Machine-learning estimates, not calculations

crystal; functional; remark; work of separation [J/m²]
Ta-terminated aluminium diboride-structured tantalum diboride (0001)/zinc(0001) interface; ML-r2SCAN+rVV10; this method has passed no lab check, and failed one on pairs that react; 3.4
trigonal magnesium antimonide (101̄1)/rhombohedral sodium yttrium sulfide (0001) interface; ML-r2SCAN+rVV10; -; 0.6
cubic diiridium phosphide (100)/tetragonal platinum manganese (101) interface; ML-r2SCAN+rVV10; -; 4.7
rhombohedral barium hexafluorogermanate (112̄0)/tetragonal calcium peroxide (001) interface; ML-r2SCAN+rVV10; -; 0.5
cubic ruthenium aluminide (111)/rhombohedral thallium bismuth sulfide (101̄1) interface; ML-r2SCAN+rVV10; this method failed a lab check: work of separation; 2.3
Pnma Ni2Ge(101) on Fm-3m ScS(100); ML-r2SCAN+rVV10; -; 1.9
orthorhombic scandium monosilicide (010)/orthorhombic calcium titanate (001) interface; ML-r2SCAN+rVV10; this method failed a lab check: work of separation; 1.4
cubic MgCu₂(100)/tetragonal molybdenum dioxide (001) interface; ML-r2SCAN+rVV10; -; 2.2
tetragonal AgYTe₂(001)/orthorhombic cadmium uranate (010) interface; ML-r2SCAN+rVV10; -; 0.8
Fm-3m Pt(110) on I4/mmm Ca4P2O(110); ML-r2SCAN+rVV10; this method failed a lab check: work of separation; 2.7
C2/c Nb2O5(100) on R-3c RhF3(01-12); ML-r2SCAN+rVV10; -; 1.4
cubic lead fluoride (110)/cubic magnesium scandium sulfide (110) interface; ML-r2SCAN+rVV10; -; 0.9
P63/mmc VP(10-10) on P6322 SrTa4O11(10-12); ML-r2SCAN+rVV10; this method failed a lab check: work of separation; 1
cubic lead sulfide (110)/cubic lead selenide (110) interface; ML-r2SCAN+rVV10; -; 1
C2/c Pd5B2(100) on Ima2 Ca2Al2O5(010); ML-r2SCAN+rVV10; this method failed a lab check: work of separation; 1.4
Pnma ZrGe(110) on Pm-3m YMg(100); ML-r2SCAN+rVV10; -; 2.5